## monoclinic Ca2BN2H [P2_1/m]
ML-HSEsol results
remark: without LO-TO splitting
highest optical phonon frequency at Γ: 2045 cm⁻¹

## trigonal RhCsTeO6 [P312]
ML-DFT-r2SCAN results
remark: without LO-TO splitting
highest optical phonon frequency at Γ: 687 cm⁻¹

## tetragonal YIrBi2O6 [I4_1/a]
ML-r²SCAN+U results
remark: without LO-TO splitting
highest optical phonon frequency at Γ: 633 cm⁻¹

## tetragonal Mg3InCo24GeIr3 [P4/mmm]
ML-DFT-r2SCAN results
remark: without LO-TO splitting
highest optical phonon frequency at Γ: 331 cm⁻¹

## NiBr2 [P21/c]
ML-DFT-r2SCAN results
remark: without LO-TO splitting
highest optical phonon frequency at Γ: 234 cm⁻¹

## orthorhombic Fr2As3 [Fmmm]
ML-r²SCAN+rVV10 results
remark: without LO-TO splitting
highest optical phonon frequency at Γ: 284 cm⁻¹

## monoclinic UBr2F2 [C2/m]
ML-r²SCAN+rVV10 results
remark: without LO-TO splitting
highest optical phonon frequency at Γ: 418 cm⁻¹

## orthorhombic CaSi2O5 [Pbam]
ML-DFT-r2SCAN results
remark: without LO-TO splitting
highest optical phonon frequency at Γ: 976 cm⁻¹

## monoclinic NiSi2O5 [P2/c]
ML-r²SCAN+U results
remark: without LO-TO splitting
highest optical phonon frequency at Γ: 1186 cm⁻¹

## orthorhombic magnesium hydroxide (Mg(OH)2) [P2_12_12_1]
ML-DFT-r2SCAN results
remark: without LO-TO splitting
highest optical phonon frequency at Γ: 3763 cm⁻¹

## monoclinic ZnMg2Te3 [Cc]
ML-r²SCANh results
remark: without LO-TO splitting
highest optical phonon frequency at Γ: 266 cm⁻¹

## monoclinic V2YO4 [C2/c]
ML-DFT-r2SCAN results
remark: without LO-TO splitting
highest optical phonon frequency at Γ: 613 cm⁻¹